NaZnAs (space group Pbca, orthorhombic), (100)-oriented surface; ML-r2SCAN meta-GGA; specific surface energy: 0.46 J m⁻²
K2Ba2TeO6 (space group C2/c), (100) surface; ML-r2SCAN meta-GGA; specific surface energy: 0.56 J m⁻²
Ir3Ge2Ga4 (space group Immm), (105) surface; ML-r2SCAN meta-GGA; specific surface energy: 1.11 J m⁻²
Sc5SnS4 (space group C2/m, monoclinic), (131)-oriented surface; ML-r2SCAN meta-GGA; specific surface energy: 0.59 J m⁻²
Li2Ti3VO6 (space group C2/m, monoclinic), (131)-oriented surface; ML-DFT (PBEsol); specific surface energy: 1.13 J m⁻²
BeMo2O4 (space group Pnma, orthorhombic), (011)-oriented surface; ML-r2SCAN+U; specific surface energy: 1.83 J m⁻²
ZrRuP2 (space group Cm, monoclinic), (111)-oriented surface; ML-r2SCAN+rVV10; specific surface energy: 1.64 J m⁻²
NbZnCuMg (space group F-43m, cubic), (331)-oriented surface; ML-r2SCAN meta-GGA; specific surface energy: 1.67 J m⁻²